Estimates for ideal, clean interfaces

With ML-estimated r2SCAN+rVV10, we obtain for the Ho2O2Se(01-11)/LaSeF(10-10) interface a work of separation W_sep of 0.62 J/m^2.
Calculations on the TbZn(111)/PbSe(100) interface with ML-estimated r2SCAN+rVV10 (remark: this method failed a lab check: work of separation) yield a work of separation W_sep of 2.12 J/m^2.
Calculations on the trigonal SiO2(10-11)/ZnWO4(010) interface with ML-estimated r2SCAN+rVV10 yield a work of separation W_sep of 1.79 J/m^2.
With ML-estimated r2SCAN+rVV10, we obtain for the TiTc(100)/Y2C(0001) interface a work of separation W_sep of 3.21 J/m^2.
Calculations on P-3m1 ZrTe2(0001) on Im-3m Ta(100) with ML-estimated r2SCAN+rVV10 yield a work of separation W_sep of 2 J/m^2.
With ML-estimated r2SCAN+rVV10, we obtain for the LaRu2(111)/CoSi2(110) interface a work of separation W_sep of 3 J/m^2.
Calculations on the Ta2AlC(0001)/Dy(0001) interface with ML-estimated r2SCAN+rVV10 yield a work of separation W_sep of 3.48 J/m^2.
Calculations on P63/mmc Nd(0001) on P63/mmc Dy(0001) with ML-estimated r2SCAN+rVV10 yield a work of separation W_sep of 2.26 J/m^2.
With ML-estimated r2SCAN+rVV10, we obtain for the CsPbF3(100)/BaCl2(100) interface a work of separation W_sep of 0.21 J/m^2.
With ML-estimated r2SCAN+rVV10, we obtain for the Y5Ge3(10-10)/Cs2HgO2(001) interface (remark: this method failed a lab check: work of separation) a work of separation W_sep of 1.16 J/m^2.
Calculations on Pd(001) on HfO2(110) (polar orthorhombic hafnia structure) with ML-estimated r2SCAN+rVV10 (remark: this method failed a lab check: a work of adhesion's change between two substrates) yield a work of separation W_sep of 1.62 J/m^2.
Calculations on the Pt(111)/Co2Si-type Ni2Si(101) interface with ML-estimated r2SCAN+rVV10 (remark: this method has passed no lab check, and failed one on pairs that react) yield a work of separation W_sep of 4.2 J/m^2.